Approximate values from a learned model

NiReCoTa (R3̄m, rhombohedral) | ML-DFT (r2SCAN) | formation energy per atom: -0.11 eV atom⁻¹
RhPt₂IrSn₂Ni₂ (Cm, monoclinic) | ML-DFT (r2SCAN) | modulus of elasticity in shear: 64 GPa